Estimated by a model fitted to DFT

1. zinc-blende SiGe (F-43m), boron substituting for silicon next to a Cr_i interstitial, an ordered alloy: surrogate HSE06 fixed-charge binding energy for B_Si(-1) + Cr_i(+2) → B_Si–Cr_i(+1) 0.87 eV
2. 2H-WSe2 (P63/mmc), Ba replacing a W atom next to Nb substituting for W: ML-predicted HSE06 binding energy (positive if they attract) (Ba_W(+1) + Nb_W(-1) + h⁺ → Ba_W–Nb_W(+1)) 0.77 eV
3. Si2N2O (Cmc21), complex of one Ti atom in place of a host Si atom and a vacancy on the Si sublattice at nearest-neighbour separation: surrogate HSE06 binding energy associated with Ti_Si(0) + v_Si(+1) → Ti_Si–v_Si(+1) 0.9 eV
4. zinc-blende ZnSe, Ba replacing a Zn atom next to Sn on the Zn site: ML-estimated HSE06 binding energy (positive if they attract) (Ba_Zn(0) + Sn_Zn(0) → Ba_Zn–Sn_Zn(0)) 0.07 eV
5. α-Al2O3, Li on Al's site next to Si on Al's site: ML-predicted HSE06 fixed-charge binding energy (q = +2) 0.09 eV
6. polar orthorhombic HfO2, C on the O sublattice immediately neighbouring one Be atom in place of a host Hf atom: ML-estimated HSE06 binding energy, neutral complex from neutral partners 6.04 eV
7. 4H-SiC, substitutional arsenic on the carbon site adjacent to substitutional vanadium on the silicon site: estimated HSE E_bind (energy released on pairing) for neutral pair from neutral constituents 2.37 eV
8. zincite (ZnO), molybdenum on the zinc site paired with titanium at a zinc site: ML-predicted HSE06 binding energy with the Fermi level at the valence band's top -2.24 eV
9. α-quartz SiO2, As_Si-Br_O complex: estimated HSE06 binding energy (Fermi level at the conduction band's bottom) 0.48 eV
10. monoclinic ZrO2 (P21/c), Al replacing a Zr atom next to a Cr_i interstitial: ML-HSE06 binding energy (positive if they attract) (Al_Zr(-1) + Cr_i(-1) → Al_Zr–Cr_i(-2)) 0.36 eV
11. argutite (GeO2), complex of the O monovacancy and Sc occupying one Ge site at nearest-neighbour separation: ML-HSE06 binding energy of the pair in charge state -1 0.43 eV
12. fluorite CaF2, nearest-neighbor pair of interstitial Na and As replacing a Ca atom: surrogate HSE06 binding energy (positive if they attract) (As_Ca(-3) + Na_i(0) → As_Ca–Na_i(-3)) 2.21 eV
13. hexagonal BN, one Mo atom in place of a host B atom adjacent to Ta substituting for B: estimated HSE06 Fermi-level-dependent binding energy at mid-gap 0.9 eV
14. HfZrO4 (Pc), Ga at a Hf site paired with Ge substituting for Hf, an ordered alloy: ML-predicted HSE06 fixed-charge binding energy (q = -1) 0.32 eV
15. ceria (CeO2) (Fm-3m), complex of Be substituting for Ce and an extra, interstitial Na atom: ML-HSE06 binding energy with pair and constituents neutral 3.33 eV
16. w-AlN, 1NN complex of a single Cl interstitial with an extra Al atom between lattice sites: ML-predicted HSE06 Fermi-level-dependent binding energy at mid-gap 1.82 eV